# Output of a DFT surrogate (not simulated directly)

With ML-HSE06, we obtain for CrSi$_{23}$Se$_{48}$ (space group C2) an estimated band-gap energy of 1.3 eV.
Calculations on NbHfLaO$_5$ (space group P2/c) with ML-r2SCAN yield an estimated band-gap energy of 0.8 eV.
Calculations on PbTaCl7 (space group P21/m) with ML-r2SCAN yield an average electron effective mass of 3 m₀.
With ML-r2SCAN+rVV10 with HSE06 band edges, we obtain for Sr(111) on Mg-ended KMgF3(001) (cubic perovskite structure) a barrier height Φ$_{Bn}$ of 2.0 eV.